Surrogate-model predictions

Pm-3m ThRh3(111) on R-3m Bi(01-12) was studied in estimated r2SCAN+rVV10, where its work of separation equals 2.42 J m-2. Within estimated r2SCAN+rVV10, the MgCu2(110)/cubic CuI(110) interface (remark: this method failed a lab check: work of separation) is found to have a work of separation of 1.28 J m-2. the Ga(010)/RhSi(110) interface was studied in estimated r2SCAN+rVV10 (remark: this method has passed no lab check, and failed one on pairs that react), where its work of separation equals 2.14 J m-2. the Os(10-10)/Nb3Se4(11-20) interface was studied in estimated r2SCAN+rVV10, where its work of separation equals 2.15 J m-2. Within estimated r2SCAN+rVV10, I4/mcm Ta2Si(101) on P63/mmc Mg(10-11) is found to have a work of separation of 2.37 J m-2. Within estimated r2SCAN+rVV10, I4/mmm Sr2ZnN2(001) on I-4 Cu2ZnSnSe4(100) is found to have a work of separation of 1.09 J m-2. Within estimated r2SCAN+rVV10, the Mo2N(101)/Ga(100) interface is found to have a work of separation of 3.69 J m-2. Within estimated r2SCAN+rVV10, Fm-3m Au(111) on Cmcm CsCuO(100) (remark: this method failed a lab check: work of separation) is found to have a work of separation of 0.86 J m-2. Pm-3m FeNi3(111) on Fd-3m LiZn(110) was studied in estimated r2SCAN+rVV10, where its work of separation equals 3.21 J m-2. Within estimated r2SCAN+rVV10, the Fe4N(100)/ZnO(11-20) interface (remark: this method failed a lab check: work of separation) is found to have a work of separation of 2.36 J m-2. Within estimated r2SCAN+rVV10, P63/mmc Zn(0001) on P4/nmm SmSF(001) (remark: this method failed a lab check: work of separation) is found to have a work of separation of 0.69 J m-2. Within estimated r2SCAN+rVV10, the TiGe2(010)/ZrSiSe(001) interface is found to have a work of separation of 0.57 J m-2. the Ta5Si3(110)/ZrSi(001) interface was studied in estimated r2SCAN+rVV10, where its work of separation equals 4.38 J m-2. the RhTe(10-10)/CuInS2(103) interface was studied in estimated r2SCAN+rVV10 (remark: this method failed a lab check: work of separation), where its work of separation equals 0.63 J m-2. Within estimated r2SCAN+rVV10, the LaSn3(110)/K2PtCl6(110) interface (remark: this method failed a lab check: work of separation) is found to have a work of separation of 1.33 J m-2. the PtCoO2(01-12)/BaF2(110) interface was studied in estimated r2SCAN+rVV10 (remark: this method failed a lab check: work of separation), where its work of separation equals 0.75 J m-2. the Nb2GaC(0001)/Nb6C5(11-1) interface was studied in estimated r2SCAN+rVV10, where its work of separation equals 4.2 J m-2. the LaNbO4(010)/Ar(111) interface was studied in estimated r2SCAN+rVV10, where its work of separation equals 0.15 J m-2. Within estimated r2SCAN+rVV10, the VTc(110)/MoGe2(001) interface is found to have a work of separation of 4.08 J m-2. Within estimated r2SCAN+rVV10, the W2B(101)/ZnCl2(010) interface (remark: this method failed a lab check: work of separation) is found to have a work of separation of 1.59 J m-2. Within estimated r2SCAN+rVV10, I4/mmm WSi2(001) on P213 RuSi(100) (remark: this method failed a lab check: work of separation) is found to have a work of separation of 4.42 J m-2. Within estimated r2SCAN+rVV10, the ZrTe(10-11)/K2SO4(100) interface (remark: this method failed a lab check: work of separation) is found to have a work of separation of 0.81 J m-2. the Ir3Si(110)/Fe4N(100) interface was studied in estimated r2SCAN+rVV10, where its work of separation equals 6.91 J m-2. the PdCoO2(0001)/VFeSb(100) interface was studied in estimated r2SCAN+rVV10 (remark: this method failed a lab check: work of separation), where its work of separation equals 3.9 J m-2.